Task: estimate the ML-r²SCAN+U result for a neutral Co vacancy in Zn14CoMnO16 in P4/mmm (Co-rich).
Answer: formation energy 1.46 eV

Q: What does ML-DFT (r2SCAN) give for a neutral O vacancy defect (v_O) in tetragonal RbSb4O6 in No. 123 (O-rich growth conditions)?
A: The formation energy is 2.94 eV.

Task: estimate the ML-DFT (r2SCAN) result for a neutral Ti vacancy defect (v_Ti) in monoclinic TiPd2S4 in No. 11 (Ti-rich growth conditions).
Answer: formation energy 6.15 eV

Task: estimate the ML-r²SCAN+rVV10 result for a neutral Cs vacancy defect (v_Cs) in monoclinic Cs2SnTe2S in No. 12 (Cs-rich growth conditions).
Answer: formation energy 3.80 eV

Task: estimate the ML-DFT (r2SCAN) result for a neutral Ba vacancy defect (v_Ba) in orthorhombic BaCo in No. 62 (Ba-rich growth conditions).
Answer: formation energy 1.41 eV

Task: estimate the ML-r²SCAN+rVV10 result for a neutral Te vacancy defect (v_Te) in rhombohedral Zn3In2Te6 in No. 146 (Te-rich growth conditions).
Answer: formation energy 1.97 eV

Task: estimate the ML-r²SCAN+U result for a neutral O vacancy defect (v_O) in cubic TlUO3 in No. 221 (O-rich growth conditions).
Answer: formation energy 5.26 eV

Task: estimate the ML-DFT (r2SCAN) result for a neutral In vacancy in YTiIn2 in Cmcm (In-rich).
Answer: formation energy 2.17 eV

Task: estimate the ML-DFT (r2SCAN) result for a neutral Ni vacancy defect (v_Ni) in monoclinic Al3Co2Cu3Ni10Au2 in No. 8 (Ni-rich growth conditions).
Answer: formation energy 0.86 eV

Task: estimate the ML-r²SCAN+rVV10 result for a neutral Cu vacancy defect (v_Cu) in tetragonal Cs2LuGaCu2Te8 in No. 82 (Cu-rich growth conditions).
Answer: formation energy 0.55 eV

Task: estimate the ML-r²SCAN+rVV10 result for a neutral S vacancy defect (v_S) in rhombohedral Ir2S3 in No. 167 (S-rich growth conditions).
Answer: formation energy 3.40 eV

Q: What does ML-DFT (r2SCAN) give for a neutral Ni vacancy defect (v_Ni) in orthorhombic LaNi12B6 in No. 36 (Ni-rich growth conditions)?
A: The formation energy is 1.45 eV.

Q: What does ML-DFT (PBEsol) give for a neutral Sc vacancy in ScTi6N in C2/c (Sc-rich)?
A: The formation energy is 2.99 eV.

Task: estimate the ML-r²SCAN+rVV10 result for a neutral Se vacancy defect (v_Se) in triclinic MnIn2Se3S in No. 1 (Se-rich growth conditions).
Answer: formation energy 2.23 eV

Q: What does ML-r²SCAN+U give for a neutral Mn vacancy defect (Va_Mn) in orthorhombic MnV4O10 in No. 25 (Mn-rich growth conditions)?
A: The formation energy is 4.37 eV.

Task: estimate the ML-DFT (r2SCAN) result for a neutral N vacancy defect (v_N) in monoclinic C12H8N4S in No. 15 (N-rich growth conditions).
Answer: formation energy 1.15 eV